Estimates for ideal, clean interfaces

Cmcm SrSn(001) on Cmmm Nb5B6(010) by ML-estimated r²SCAN+rVV10 => work of separation per unit area 2.31 J m⁻²
NdMg2(111)/ThSiO4(100) interface by ML-estimated r²SCAN+rVV10 (remark: this method failed a lab check: work of separation) => work of separation per unit area 1.38 J m⁻²
BaO2(001)/NaLuS2(10-14) interface by ML-estimated r²SCAN+rVV10 => work of separation per unit area 1.09 J m⁻²
NdBO3(100)/BeSe(100) interface by ML-estimated r²SCAN+rVV10 => work of separation per unit area 1.19 J m⁻²
CaZn2P2(10-11)/BaO(100) interface by ML-estimated r²SCAN+rVV10 => work of separation per unit area 1.01 J m⁻²
Fm-3m YPo(100) on Fd-3m HfW2(110) by ML-estimated r²SCAN+rVV10 => work of separation per unit area 2.58 J m⁻²
La2Pd2O5(110)/PrAlO3(0001) interface by ML-estimated r²SCAN+rVV10 => work of separation per unit area 1.8 J m⁻²
P-1 HfZrO4(001) [baddeleyite (001)] on Pnma LaBO3(101) by ML-estimated r²SCAN+rVV10 => work of separation per unit area 1.53 J m⁻²
Ru(0001)/Hf2Si(211) interface by ML-estimated r²SCAN+rVV10 => work of separation per unit area 4.8 J m⁻²
Fm-3m VN(100) on P4/mbm Ta3B2(100) by ML-estimated r²SCAN+rVV10 => work of separation per unit area 3.3 J m⁻²
ScPt(111)/SrRuO3(010) interface by ML-estimated r²SCAN+rVV10 => work of separation per unit area 4.64 J m⁻²
ZrB2(10-11)/OsSb2(010) interface by ML-estimated r²SCAN+rVV10 (remark: this method failed a lab check: work of separation) => work of separation per unit area 2.26 J m⁻²
TmAu(111)/WC(10-11) interface by ML-estimated r²SCAN+rVV10 => work of separation per unit area 3.18 J m⁻²
NbAs(103)/Cr3C(011) interface by ML-estimated r²SCAN+rVV10 => work of separation per unit area 3.54 J m⁻²
Nb2B3(010)/Au(110) interface by ML-estimated r²SCAN+rVV10 => work of separation per unit area 3.51 J m⁻²
RbI(110)/Ca2Ga2O5(010) interface by ML-estimated r²SCAN+rVV10 => work of separation per unit area 0.57 J m⁻²
Pm-3m FeCo(110) on P42/mnm MnF2(110) by ML-estimated r²SCAN+rVV10 (remark: this method failed a lab check: work of separation) => work of separation per unit area 0.87 J m⁻²
CoGe(001)/MoO3(100) interface by ML-estimated r²SCAN+rVV10 (remark: this method failed a lab check: work of separation) => work of separation per unit area 1.37 J m⁻²
MoP(0001)/VH2(111) interface by ML-estimated r²SCAN+rVV10 => work of separation per unit area 4.16 J m⁻²
NiAl(110) on ZrO2(210) (polar orthorhombic hafnia structure) by ML-estimated r²SCAN+rVV10 (remark: this method failed a lab check: a work of adhesion's change between two substrates) => interface separation energy 1.09 J m⁻²
Mo3B2(201)/Ba2NF(10-14) interface by ML-estimated r²SCAN+rVV10 (remark: this method failed a lab check: work of separation) => work of separation per unit area 1.75 J m⁻²
P-6m2 MoP(10-11) on Fm-3m KBr(110) by ML-estimated r²SCAN+rVV10 (remark: this method failed a lab check: work of separation) => work of separation per unit area 0.53 J m⁻²
TiB2(10-11)/YbPd(110) interface by ML-estimated r²SCAN+rVV10 => work of separation per unit area 2.62 J m⁻²
Cmcm BaPd(010) on P63/mmc Ti(10-10) by ML-estimated r²SCAN+rVV10 => work of separation per unit area 1.95 J m⁻²
P63/mmc Ti(10-11) on P4/nmm ZrSiSe(001) by ML-estimated r²SCAN+rVV10 => work of separation per unit area 2.47 J m⁻²
Pm-3m LaPd3(111) on Im-3m Na(100) by ML-estimated r²SCAN+rVV10 => work of separation per unit area 1.18 J m⁻²
MoC(10-10)/BaAgP(10-10) interface by ML-estimated r²SCAN+rVV10 (remark: this method failed a lab check: work of separation) => work of separation per unit area 1.24 J m⁻²
Pm-3n V3Ge(111) on P63/mmc K3As(10-10) by ML-estimated r²SCAN+rVV10 (remark: this method failed a lab check: work of separation) => work of separation per unit area 1.03 J m⁻²
NbRh3(110)/WC(11-20) interface by ML-estimated r²SCAN+rVV10 => work of separation per unit area 4.88 J m⁻²
AlN(11−20)–Y(0001) interface by ML-estimated r²SCAN+rVV10 (remark: this method failed its lab check) => interface separation energy 2.38 J m⁻²
Ca(111) on V-ended V2AlC(0001) (211 MAX structure) by ML-estimated r²SCAN+rVV10 (remark: this method has passed no lab check, and failed one on pairs that react) => interface separation energy 2.29 J m⁻²
Cu2HgSiTe4(110)/trigonal GeO2(01-11) interface by ML-estimated r²SCAN+rVV10 => work of separation per unit area 1.22 J m⁻²